Machine-learning estimates for materials that may not exist.

- Al2GeTe2 (P-3m1): ML-r2SCAN+rVV10 bulk modulus 28.8 GPa
- Fe<sub>55</sub>B<sub>23</sub>Co<sub>15</sub>Al<sub>7</sub> metallic glass: ML-DFT-r2SCAN (remark: a learned potential made the glass) density 7.08 g/cm³
- amorphous Bi62K38 oxide: ML-r2SCAN+rVV10 (remark: a learned potential made the glass) formation energy -1.44 eV/atom
- B<sub>3</sub>CNb<sub>3</sub> (Cmcm): ML-DFT-r2SCAN plasma frequency 4.10 eV
- a-Al<sub>0.7</sub>Sc<sub>0.3</sub>O<sub>1.35</sub>N<sub>0.1</sub>: an ML model of a learned potential density 3.23 g/cm³
- LiPSr<sub>2</sub> (P6<sub>3</sub>/mmc), Li–P antisite pair, charge: 0: ML-DFT-r2SCAN energy to exchange two nearby atoms 1.86 eV
- single-layer h-BN/Nb<sub>2</sub>CS<sub>2</sub>: ML-r2SCAN+rVV10 unrelaxed work of separation 0.30 J/m²
- Fe<sub>4</sub>GaGe (P-62m), neutral V<sub>Ge</sub> defect, germanium-rich environment: ML-DFT-r2SCAN formation energy 1.44 eV
- NbCr2 on AlP(001): ML-r2SCAN with HSE06 band edges (remark: this method failed a lab check) electron barrier 0.62 eV
- Br<sub>3</sub>Cl<sub>2</sub>In<sub>2</sub>O<sub>5</sub>Sm<sub>3</sub> (P4/nmm): ML-DFT-r2SCAN hole mass 1.81 m_e
- Ar(110) (Fm-3m) on Cu<sub>2</sub>O(110) (Pn-3m): ML-r2SCAN+rVV10 (remark: this method failed a lab check) work of separation 0.23 J/m²
- AlIn<sub>8</sub>La<sub>2</sub> (P4/mmm): ML-DFT-r2SCAN shear modulus 24.0 GPa
- amorphous B<sub>2</sub>O<sub>3</sub>/P<sub>2</sub>O<sub>5</sub>-doped SiO<sub>2</sub> (8.8 mol% B<sub>2</sub>O<sub>3</sub> and 8.2 mol% P<sub>2</sub>O<sub>5</sub>): ML-DFT-r2SCAN (remark: a learned potential made the glass) static dielectric constant 3.86
- Ca<sub>3</sub>Ge<sub>3</sub>MnTe<sub>8</sub> (C2/m): ML-r2SCAN+U bulk modulus 38.3 GPa
- C17H12ClNO (P-1): ML-r2SCAN+rVV10 estimated band gap 2.56 eV
- TaGe2 on diamond(110): ML-DFT-r2SCAN interface energy 4.01 J/m²